* Mg2Zn3Ga3Te5Se3 (P21/c), F on Te's site: ML-r²SCAN+rVV10 with HSE06 band edges (remark: further charges may be stable) transition level ε(0/-) measured from the VBM 0.66 eV
* tetragonal Ga2 Se4 Zn1 (No. 82), C_Se center: ML-r²SCAN with HSE06 band edges (remark: further charges may be stable) transition level ε(0/-) measured from the VBM 1.17 eV
* monoclinic C3 Mn1 N3 Rb1 (No. 14), N_i center: ML-DD-RSH-CAM (remark: further charges may be stable) transition level ε(0/-) measured from the VBM 2.66 eV
* Sr3WN4 (C2/c), Sr on W's site: ML-DFT-HSE06 (remark: further charges may be stable) transition level ε(0/-) measured from the VBM 1.59 eV